| Formula | Symmetry | Case | Functional | Ionization potential [eV] |
|---|---|---|---|---|
| (001) OsSe4Tl surface | P2_12_12_1, orthorhombic | - | ML-r2SCAN+rVV10 | 4.64 |
| MgNb2O6 | C2/c | (110) surface | ML-r2SCAN+U | 8.08 |